# Machine-learning estimates for possibly hypothetical materials (not simulated directly)

| compound | symmetry | case | method | remark | result |
|---|---|---|---|---|---|
| a-Si$_{0.49}$Al$_{0.34}$Sc$_{0.17}$O$_{1.21}$N$_{0.36}$ | - | - | an ML model of a learned potential | - | specific mass 2.86 g/cm3 |
| Pt(111) on AlSb(111)B, lattice match 2 | - | - | ML-r2SCAN+rVV10 with HSE06 band edges | this method failed a lab check | φ$_{Bn}$ 1.10 eV |
| Zr2NbPd5 | Pbam | - | ML-DFT (r2SCAN) | - | E$_{form}$ -0.63 eV/atom |
| Ne$_{2}$ZnGaAs$_{3}$P$_{4}$ | Pm | evaluated at temperature T = 300 K | ML-DFT (r2SCAN) | - | lattice thermal conductivity without isotope scattering 5.9 W/mK |
| AgRhSe$_{2}$ | P6$_{3}$/mmc | Ag diffusing interstitially, ion charge: 1, path: the easiest | ML-r2SCAN+rVV10 on a learned potential's paths | - | barrier height for migration 0.16 eV |
| In0.875Al0.125P0.625Sb0.375/In0.4375Al0.5625As0.9375Sb0.0625 on Al0.125Ga0.875Sb(001) | - | - | ML-HSE06+SOC | this method failed a lab check | conduction band lineup (second layer measured from the first layer) 0.08 eV |
| MnFe$_{3}$Rh$_{8}$O$_{16}$ | P$\bar{4}$m2 | - | ML-r2SCAN+U | - | estimated band-gap energy 0.95 eV |
| (201)-oriented Be$_{2}$Sn$_{2}$N$_{3}$P surface | C2 | from the bulk band edges | ML-r2SCAN+rVV10 | - | ionization potential (IP) 5.38 eV |
| a-Al$_{2}$O$_{3}$-SiO$_{2}$ (molar ratio 86.9:13.1) | - | - | ML-r2SCAN+rVV10 | a learned potential made the glass | gravimetric density 3.13 g/cm3 |
| Na2LiAsS4 | I-42m | (301) surface, from the bulk band edges | ML-hybrid DFT (HSE06) | - | ionization potential (IP) 5.98 eV |
| In$_{0.5625}$Al$_{0.0625}$Ga$_{0.375}$P/Al$_{0.5}$Ga$_{0.5}$As$_{0.9375}$P$_{0.0625}$ heterojunction, strained to InP (001) | - | - | ML-HSE06+SOC | this method failed a lab check | valence band lineup (first layer measured from the second layer) -0.20 eV |
| NbAu$_{2}$/AlAs(001) | - | - | ML-r2SCAN with HSE06 band edges | this method failed a lab check | φ$_{Bn}$ 0.96 eV |
| Na2HfS3 | C2/m | (20-1) surface, from the bulk band edges | ML-r2SCAN+rVV10 | - | ionization potential (IP) 5.16 eV |
| Pt | Fm-3m | dilute Sc solute | ML-DFT (r2SCAN) | - | E$_{sol}$ relative to the pure solute element -4.37 eV |
| Rb$_{8}$Ga$_{5}$H$_{15}$ | Fd$\bar{3}$ | - | ML-hybrid DFT (HSE06) | - | optical dielectric constant 3.11 |
| 1L SnS$_{2}$ contacted by Ta$_{2}$Se | - | - | ML-r2SCAN+rVV10 with HSE06 band edges | this method failed a lab check | φ$_{Bn}$ 0.20 eV |